Output of a DFT surrogate for possibly hypothetical materials (not calculations).

| Formula | Space group | System | Method | Remark | Result |
|---|---|---|---|---|---|
| Ru2NbGa | Fm-3m | (100) surface | ML-DFT-r2SCAN | - | surface energy 3.08 J/m2 |
| CdZnSe2 | Cm | Se on Cd's site | ML-r2SCAN+rVV10 with HSE06 band edges | further charges may be stable | transition level above valence band (0/-1) 1.57 eV |
| Ba₃NbCu₆ (1 0 1̄) | P2₁/c | - | ML-DFT-r2SCAN | - | work function 2.46 eV |
| film of Pb(001) on Zr-terminated aluminium diboride-type ZrB₂(0001) | - | - | ML-r2SCAN+rVV10 | this method failed a lab check | work of separation 2.54 J/m² |